Estimated by a model fitted to DFT

NbRu(101) [P4/mmm] on a TlBiTe2(0001) [R-3m] substrate / ML-estimated r²SCAN+rVV10 (remark: this method failed a lab check: work of separation) / work of separation 1.75 J/m²
Rb2S(111) [Fm-3m] on a RuGe(110) [P2_13] substrate / ML-estimated r²SCAN+rVV10 / work of separation 0.59 J/m²
Ti3InN(100) [Pm-3m] on a RbAu(100) [Pm-3m] substrate / ML-estimated r²SCAN+rVV10 (remark: this method failed a lab check: work of separation) / work of separation 1.41 J/m²
KF(100) [Fm-3m] on a MgGeAs2(001) [I-42d] substrate / ML-estimated r²SCAN+rVV10 / work of separation 0.19 J/m²
NbB2(10-11) [P6/mmm] on a TiSi2(001) [Cmcm] substrate / ML-estimated r²SCAN+rVV10 / work of separation 2.59 J/m²
TaAs(001) [I4_1md] on a PrMg2(110) [Fd-3m] substrate / ML-estimated r²SCAN+rVV10 / work of separation 2.9 J/m²
Ni2B(101) [I4/mcm] on a Cu(111) [Fm-3m] substrate / ML-estimated r²SCAN+rVV10 / work of separation 3.61 J/m²
Fm-3m Rb2PtCl6(110) on Pmmn CrSBr(001) / ML-estimated r²SCAN+rVV10 / work of separation 0.2 J/m²
Cmce Ga(111) on I4/mmm Y2BiO2(101) / ML-estimated r²SCAN+rVV10 / work of separation 1.11 J/m²
Ti(0001) [P6_3/mmc] on a BaTiO3(100) [P4mm] substrate / ML-estimated r²SCAN+rVV10 (remark: this method failed a lab check: work of separation) / work of separation 3.39 J/m²
K2PtS2(001) [Immm] on a Sb2Se3(101) [Pnma] substrate / ML-estimated r²SCAN+rVV10 / work of separation 0.26 J/m²
Ni3Se2(11-20) [R32] on a ZrO2(110) [Fm-3m] substrate / ML-estimated r²SCAN+rVV10 (remark: this method failed a lab check: work of separation) / work of separation 1.77 J/m²
YPd3(110) [Pm-3m] on a Bi2TeO5(100) [Aem2] substrate / ML-estimated r²SCAN+rVV10 (remark: this method failed a lab check: work of separation) / work of separation 1.27 J/m²
I4/mcm Mo5Ge3(110) on Fm-3m InTe(110) / ML-estimated r²SCAN+rVV10 / work of separation 2.08 J/m²
Pt2Si(100) [I4/mmm] on an Au(110) [Fm-3m] substrate / ML-estimated r²SCAN+rVV10 / work of separation 2.9 J/m²
TbMg(110) [Pm-3m] on a Ti5Al2C3(0001) [R-3m] substrate / ML-estimated r²SCAN+rVV10 / work of separation 2.69 J/m²
Pm-3m Ti3AlC(100) on Cmcm ZrSi2(010) / ML-estimated r²SCAN+rVV10 / work of separation 4.1 J/m²
CoGa(110) [Pm-3m] on an YScO3(110) [Pnma] substrate / ML-estimated r²SCAN+rVV10 (remark: this method failed a lab check: work of separation) / work of separation 0.88 J/m²
Pnma TiB(101) on Pm-3m NbO(100) / ML-estimated r²SCAN+rVV10 / work of separation 4.89 J/m²
SnF4(001) [I4/mmm] on a Li3Sb(100) [Fm-3m] substrate / ML-estimated r²SCAN+rVV10 / work of separation 1.5 J/m²
Fm-3m Ni(111) on P63/mmc Sr(10-10) / ML-estimated r²SCAN+rVV10 / work of separation 2.44 J/m²
Fd-3m PrMg2(111) on Pm-3m TbHg(111) / ML-estimated r²SCAN+rVV10 / work of separation 2.22 J/m²
P2/c InNbO4(010) on P21/c Sr2B2O5(100) / ML-estimated r²SCAN+rVV10 / work of separation 0.82 J/m²
Li(110) [Im-3m] on a Zn2PN3(100) [Cmc2_1] substrate / ML-estimated r²SCAN+rVV10 (remark: this method failed a lab check: work of separation) / work of separation 1.61 J/m²
Ta4AlC3(0001) [P6_3/mmc] on a Nb3Pt(100) [Pm-3n] substrate / ML-estimated r²SCAN+rVV10 / work of separation 5.18 J/m²
I4/mmm In(101) on P4/mmm FePt(101) / ML-estimated r²SCAN+rVV10 / work of separation 2.36 J/m²
Fe(100) [Im-3m] on a KNbO3(100) [Amm2] substrate / ML-estimated r²SCAN+rVV10 (remark: this method failed a lab check: work of separation) / work of separation 0.04 J/m²
CoPt(100) [P4/mmm] on a PdSi(011) [Pnma] substrate / ML-estimated r²SCAN+rVV10 / work of separation 3.47 J/m²
R-3m Al4C3(0001) on P63/mmc SrCuAs(10-10) / ML-estimated r²SCAN+rVV10 / work of separation 0.92 J/m²
DyH2(111) [Fm-3m] on a TaIr3(111) [Pm-3m] substrate / ML-estimated r²SCAN+rVV10 / work of separation 3.12 J/m²
YH2(111) [Fm-3m] on a LaP(100) [Fm-3m] substrate / ML-estimated r²SCAN+rVV10 (remark: this method failed a lab check: work of separation) / work of separation 1.21 J/m²
YAg(111) [Pm-3m] on a CaNb2O6(100) [Pbcn] substrate / ML-estimated r²SCAN+rVV10 (remark: this method failed a lab check: work of separation) / work of separation 2.09 J/m²